Estimated by a model fitted to DFT

We ran ML-r2SCAN+rVV10 on cubic ThP(100) on a cubic AlP(110) substrate (remark: this method failed a lab check: work of separation) and found that its work of separation is 1 J/m².